Machine-learning estimates, not calculations

ML-r2SCAN+rVV10 predicts that cubic LaS(100) on a trigonal SrZn2P2(0001) substrate (remark: this method failed a lab check: work of separation) has a work of separation per unit area of 0.96 J/m^2.

ML-r2SCAN+rVV10 predicts that tetragonal Cu2ZnGeSe4(101) on a 1:2 ordered perovskite Ba3MgNb2O9(10-12) substrate has a work of separation per unit area of 0.97 J/m^2.

ML-r2SCAN+rVV10 predicts that Td-WTe2(001) on an orthorhombic Ag3Sn(100) substrate has a work of separation per unit area of 0.58 J/m^2.

ML-r2SCAN+rVV10 gives fcc Cu(110) on a trigonal SrSb2O6(10-11) substrate (remark: this method failed a lab check: work of separation) a work of separation per unit area of 1.49 J/m^2.